Properties predicted by machine learning for possibly hypothetical materials.

Task: estimate the ML-HSE06 result for Mg2NiAs2 in P63/mmc.
Answer: estimated band gap 0.00 eV

Task: estimate the ML-r2SCAN+rVV10 result for the Cd(10-10)/BiOCl monolayer junction.
Answer: unrelaxed work of separation 0.27 J/m²

Task: estimate the ML-r2SCAN+rVV10 result for non-crystalline (B2O3)0.65(Ta2O5)0.35 (remark: a learned potential made the glass).
Answer: density 4.48 g/cm³

Q: What does ML-r2SCAN and r2SCAN+rVV10 give for Y4H12Br3N4Cl9 in P312?
A: The electronic permittivity is 2.82.

Task: estimate the ML-r2SCAN result for a-Co79Fe5Si16 (at.%) (remark: a learned potential made the glass; the modulus is about 15% above a fully relaxed glass's).
Answer: Young's modulus 166 GPa

Q: What does ML-r2SCAN+rVV10 with HSE06 band edges give for the cubic ThSe(100)/cubic Sc4C3(110) interface, coincidence cell 2 (remark: this method failed a lab check)?
A: The electron barrier is 0.60 eV.

Q: What does ML-r2SCAN give for PrAgO2 in R-3m?
A: The mean electron mass is 0.69 electron masses.

Q: What does ML-r2SCAN give for the (10-10) face of ScMo2 in P6_3/mmc?
A: The work function is 3.43 eV.

Task: estimate the ML-r2SCAN result for Zn7Cu2PbS8Br2 in P-1.
Answer: mean electron mass 0.43 electron masses

Task: estimate the ML-r2SCAN result for a stack with a mixed oxide of lithium (75%) and cerium (25%) between amorphous SiO2 and amorphous HfO2 (remark: a learned potential made the glass; this method failed a lab check; the HfO2 is largely crystalline).
Answer: threshold shift -0.840 V

Q: What does ML-r2SCAN with HSE06 band edges give for HfGe on AlGaN2(0001) (remark: this method failed a lab check)?
A: The electron barrier is 1.57 eV.

Q: What does ML-HSE06 give for K2TlRhF6 in P21?
A: The estimated band gap is 4.12 eV.

Task: estimate the ML-r2SCAN+rVV10 result for amorphous Sb38Sn26Ga25Zn11 oxide (remark: a learned potential made the glass).
Answer: density 6.01 g/cm³

Q: What does an ML model of the study of adsorption in HSE06+D4 (starting from r2SCAN's structures) give for the (0 0 1) face of WRh3 in Pmmn?
A: The adsorption energy of H by HSE06+D4 is -0.90 eV.

Task: estimate the ML model of a dielectric-dependent hybrid + SOC result for the interface of KTa0.5Nb0.5O3 with SrSn0.75Ti0.25O3 on a (001) LaYO3 substrate (remark: this method failed a lab check).
Answer: hole barrier from the first layer into the second 0.49 eV

Task: estimate the ML-r2SCAN+rVV10 result for the Mg(10-10)/WSi2N4 monolayer junction.
Answer: unrelaxed work of separation 0.20 J/m²